Surrogate-model predictions

compound; functional; remark; work of separation [J/m²]
Fm-3m Al(111) on Pm-3m ZrRh3(111); surrogate r2SCAN+rVV10; -; 4.76
P63/mmc La(0001) on R-3m Cs2O(0001); surrogate r2SCAN+rVV10; this method failed a lab check: work of separation; 0.32
film of TbHg (110) on OsSb2 (010); surrogate r2SCAN+rVV10; this method failed a lab check: work of separation; 2.03
Im-3m Na(110) on P63mc PbI2(0001) [4H polytype]; surrogate r2SCAN+rVV10; this method failed a lab check: work of separation; 0.21
film of WC (10-11) on Ba3P2O8 (0001); surrogate r2SCAN+rVV10; this method failed a lab check: work of separation; 0.76
film of Li (110) on Ca2Si (100); surrogate r2SCAN+rVV10; this method failed a lab check: work of separation; 0.99
film of HoHg (100) on β-W (110); surrogate r2SCAN+rVV10; -; 3.74
film of Zn (0001) on ZrB12 (111); surrogate r2SCAN+rVV10; -; 2.43
film of LaNbO4 (22-1) on MgBr2 (0001); surrogate r2SCAN+rVV10; -; 0.32
film of TaB2 (10-11) on ScTaO4 (110); surrogate r2SCAN+rVV10; this method failed a lab check: work of separation; 0.97
Fm-3m Cu(111) on Pa-3 PdSb2(111); surrogate r2SCAN+rVV10; -; 2.25
film of Pd7Se4 (100) on BaTiF6 (10-10); surrogate r2SCAN+rVV10; this method failed a lab check: work of separation; 0.33
Cmcm HfGe2(021) on R-3m NaN3(11-20); surrogate r2SCAN+rVV10; this method failed a lab check: work of separation; 0.4
film of FePt (101) on Bi (01-12); surrogate r2SCAN+rVV10; -; 2.17
film of AgAlS2 (101) on orthorhombic BaTiO3 (010); surrogate r2SCAN+rVV10; -; 1.04
film of RbCaF3 (110) on AgAlTe2 (110); surrogate r2SCAN+rVV10; -; 0.87